Estimates, from a fitted model

Columns: ML-estimated E_g [eV]; ML-estimated thermal conductivity [W/(cm K)]; ML-estimated formation enthalpy [eV/atom]
Rb$_{3.92}$Cs$_{0.08}$Sn$_3$PbI$_{12}$ 1.31, 0.0029, -0.99
V$_2$Pb$_4$S$_6$O$_{21}$ 3.06, 0.013, -1.60
AlCuLa$_3$S$_7$ 2.55, 0.011, -1.96
K2Sm2B2TeO10 4.00, 0.017, -2.70
Mn$_{3.76}$Zn$_{0.24}$Ta$_2$O$_9$ 3.36, 0.030, -2.56
triclinic ZnMo$_{16}$O$_{44}$ (P1, No. 1) 1.41, 0.030, -1.94
Sr$_3$S$_3$O$_8$F 5.44, 0.015, -2.50
CoTa3(BiO3)4 2.28, 0.013, -2.08